Machine-learning estimates, not calculations

Compound & Method & Interface separation energy [J m⁻²] \\
\hline
strontium molybdate (101) (I41/a)/NbBO4 (100) (I41/amd) & estimated r2SCAN+rVV10 & 0.8 \\